Every entry in this file is a machine-learned estimate of what the listed functional would return, not a calculated or measured result. Some random noise has been added.

What does surrogate HSE06 give for the pairwise binding energy of the nearest-neighbour configuration of Cl occupying one C site and the Hf interstitial in SiC (P63mc) (remark: all defects neutral)? about 1.04 eV.
For the segregation energy (dopant energy at the best interface site minus that inside the semiconductor) for a single As atom replacing Si in the interfacial region of Sb/Si(001) (remark: an idealized interface), the surrogate r2SCAN value is -0.2 eV.
System: the Hf5Ge3/Si(001) interface with interstitial Hf (remark: an idealized interface); functional: surrogate r2SCAN; segregation energy per atom (most stable interface position minus a position inside the semiconductor): -2.95 eV.
The table lists the surrogate r2SCAN bulk-to-interface segregation energy for In substituting for Si at an interface site in the HfH2/Si(111) stack (remark: an idealized interface) as -1.48 eV.
In this work, the work of separation (relaxed separated slabs minus the joined interface, per unit area, with the impurity on its preferred side) for Rh(001) on HfO2(001) (tetragonal zirconia structure) with an amount of C equivalent to 3/4 ML where the two meet (remark: not checked against measurements) at the surrogate r2SCAN level is 0.3 J/m².
Density functional theory with surrogate r2SCAN puts the relaxed work of separation (cost per unit area of detaching the film, with the impurity on the more favourable face) for Ir(111) deposited over N at a coverage of 1/3 ML on Ti-ended Mn5Si3-type Ti5Si3(10-11) (remark: not checked against measurements) at about 3.2 J/m².
Within the surrogate r2SCAN approximation, the interface segregation energy for IrSn2 (relaxed from COD 9009019) on Si(110) with interstitial B at the interface (remark: an idealized interface) takes the value -3.53 eV.
In the surrogate HSE06 description of a single O interstitial in the first coordination shell of N on the Se sublattice in WSe2 (P63/mmc) (remark: all defects neutral), the pairwise binding energy is 0.2 eV.
